Surrogate-model predictions

[ML-HSE06] monoclinic HfO2 (P21/c), O_i-V_Hf complex (remark: shallow levels aren't counted): E(4−/6−) - E_VBM = 3.42 eV